# Properties predicted by machine learning for known or invented materials

- Cu1 Ga3 P2 Se2 in P4̄m2, No. 115, V(Ga), in the growth that favours it most: ML-r2SCAN with HSE06 band edges (remark: further charges may be stable) formation energy with Fermi level in mid gap 2.0 eV
- film of P6₃/mmc Pm(0001) on P4₂/mnm TiO₂(100): ML-r2SCAN+rVV10 (remark: this method failed a lab check) work of separation 2.5 J/m²
- (213̄0)-oriented Co9 Ga3 Nd1 Pt4 Si9 surface in P6₃/mmc, No. 194: ML-DFT (r2SCAN) work function 4.5 eV
- Pd(111) on NbSi2(11−21) (C40 structure): ML-r2SCAN+rVV10 (remark: this method failed a lab check) work of separation 4.4 J/m²
- Be3 Li1 Na1 O4 in I4₁/a, No. 88: ML-DFT (r2SCAN) shear modulus 90 GPa
- (111)-oriented Au6 Ir3 Te10 Y3 surface in P4/mmm, No. 123: ML-r2SCAN+rVV10 surface energy 0.7 J/m2
- Ba2MgC6O6N6 in R-3, N vacancy: ML-hybrid DFT (HSE06) (remark: further charges may be stable) transition level above valence band (0/-1) 4.1 eV
- HgCdS (Hg content 50%)/CdMgS (Cd content 50%), coherently strained to (110)-oriented Hg₀.₅Cd₀.₅S: ML-HSE06 + SOC (remark: this method failed a lab check) hole barrier from the first layer into the second 0.6 eV
- La3NiInS7 in P63: ML-r2SCAN and HSE06 static dielectric constant 17
- MgY/ZrO₂: ML-DFT (r2SCAN) (remark: a learned potential made the glass) unrelaxed work of separation 3.5 J/m²
- Lu3Sc2B3O12 in Ia-3d: ML-DFT (r2SCAN) (remark: without LO-TO splitting) highest zone-center phonon 1072 cm-1
- amorphous Si81Zr19 oxynitride with 77% N: ML-r2SCAN+rVV10 (remark: a learned potential made the glass) formation energy -1.6 eV/atom